Surrogate-model predictions

With ML-r²SCAN+rVV10, we obtain for Ag2GeS3(100) [Cmc2_1] with a ThNiSn(110) [F-43m] overlayer a work of separation of 2 J/m².
With ML-r²SCAN+rVV10, we obtain for LiO(0001) [P6_3/mmc] with a Mg(10-10) [P6_3/mmc] overlayer (remark: this method failed a lab check: work of separation) a work of separation of 10.5 J/m².
Calculations on P63/mmc Pm(0001) on P63/mmc Os(10-11) with ML-r²SCAN+rVV10 yield a work of separation of 4.2 J/m².
Calculations on In(001) [I4/mmm] with a Cu3Au(100) [Pm-3m] overlayer with ML-r²SCAN+rVV10 yield a work of separation of 2.3 J/m².
With ML-r²SCAN+rVV10, we obtain for F-43m GaN(100) on Pnna GeAsSe(001) a work of separation of 0.6 J/m².
With ML-r²SCAN+rVV10, we obtain for P63/m Ti3Se4(10-10) on Fm-3m LaBi(100) a work of separation of 1.1 J/m².
With ML-r²SCAN+rVV10, we obtain for SrHBr(001) [P4/nmm] with an YF3(010) [Pnma] overlayer a work of separation of 0.3 J/m².
With ML-r²SCAN+rVV10, we obtain for RuSi(110) [P2_13] with a PdGa(110) [P2_13] overlayer (remark: this method failed a lab check: work of separation) a work of separation of 3.7 J/m².
With ML-r²SCAN+rVV10, we obtain for ZnP2(001) [P4_32_12] with an IrGe(001) [Pnma] overlayer (remark: this method failed a lab check: work of separation) a work of separation of 1.4 J/m².
Calculations on I41/amd LuPO4(110) on Fm-3m KH(100) with ML-r²SCAN+rVV10 yield a work of separation of 0.3 J/m².
Calculations on Ba3SiO5(001) [I4/mcm] with a ZnP2(001) [P4_32_12] overlayer with ML-r²SCAN+rVV10 yield a work of separation of 1 J/m².
Calculations on InPS4(100) [I-4] with a Nb3B4(001) [Immm] overlayer with ML-r²SCAN+rVV10 (remark: this method failed a lab check: work of separation) yield a work of separation of 2.1 J/m².
Calculations on RbSmO2(10-14) [R-3m] with a Ti2N(110) [P4_2/mnm] overlayer with ML-r²SCAN+rVV10 (remark: this method failed a lab check: work of separation) yield a work of separation of 1.8 J/m².
Calculations on LaAsTe(001) [Pnma] with a Mo(100) [Im-3m] overlayer with ML-r²SCAN+rVV10 (remark: this method failed a lab check: work of separation) yield a work of separation of 2.2 J/m².
Calculations on TiSb2(101) [I4/mcm] with a RuB2(110) [Pmmn] overlayer with ML-r²SCAN+rVV10 yield a work of separation of 2.2 J/m².
Calculations on Hf3Te2(001) [I4/mmm] with a TiRe(111) [Pm-3m] overlayer with ML-r²SCAN+rVV10 yield a work of separation of 1.9 J/m².